Compound & Space group & System & Functional & Remark & Result \\
\hline
hexagonal Al3 Ce3 Nb1 & P6$_3$/m & - & ML-r²SCAN & - & shear modulus G 32 GPa \\
cubic rubidium hydride & P2$_1$3 & - & ML-GW (G₀W₀@r²SCAN) & - & predicted VBM–CBM gap 5.7 eV \\
tetragonal Ba2 Bi1 Ca2 Sb1 Se1 & I4mm & - & ML-HSE & - & optical dielectric constant 9 \\
a-Si$_{41}$Zr$_3$Sb$_{56}$ & - & - & ML-r²SCAN+rVV10 & a learned potential made the glass & mass density (ρ) 4.9 g/cm^3 \\
junction between KSbO$_3$ and YScO$_3$ on Sr$_{0.5}$Ca$_{0.5}$TiO$_3$(001) & - & - & an ML model of a dielectric-dependent hybrid+SOC & this method failed a lab check & VBM of the first layer relative to the second layer -0.7 eV \\
a-Nb$_{0.42}$Si$_{0.35}$B$_{0.23}$O$_{1.092}$N$_{0.669}$ & - & - & ML-r²SCAN+rVV10 & a learned potential made the glass & formation energy -2.1 eV per atom \\
cubic O4 Sb3 & I-43d & (100) facet & ML-r²SCAN & - & work function Φ 4.1 eV \\
monoclinic Lu2 Na1 Te4 & P2/m & - & ML-GGA-PBEsol & - & ρ(300 K) 54 μΩ·cm \\
Ag4AlTa3O12 & R-3 & (12-32) surface & ML-r²SCAN & - & γ$_{surf}$ 1.0 J/m² \\
cubic Al1 Au4 Ba3 Ca4 Mg4 & F-43m & - & ML-r²SCAN & - & bulk modulus B$_0$ 34 GPa \\
Fm-3m LaSb(100) on P63/mmc MoTe2(0001) & - & - & ML-r²SCAN+rVV10 with HSE06 band edges & this method failed a lab check & n-type SBH 0.2 eV \\
monoclinic Ba2 Np3 S8 & C2/m & - & ML-r²SCAN+rVV10 & - & isotopically pure average lattice thermal conductivity at 300 K (r2SCAN, BTE) 3.1 W m⁻¹ K⁻¹ \\
Cu5Ni8Pd5Pt8 & I-43m & (321) surface & ML-r²SCAN & - & γ$_{surf}$ 1.9 J/m² \\
a-Si$_{0.54}$Mg$_{0.34}$Ti$_{0.12}$O$_{0.955}$N$_{0.47}$ & - & - & ML-r²SCAN & a learned potential made the glass & formation energy -2.3 eV per atom \\
Cu(110)–single-layer HfS$_2$ interface & - & - & ML-r²SCAN+rVV10 & - & unrelaxed work of adhesion 1.1 J/m² \\
tetragonal Cu2 S4 Si1 Zn1 & I-4 & - & ML-r²SCAN & - & formation energy from the elements -0.7 eV per atom \\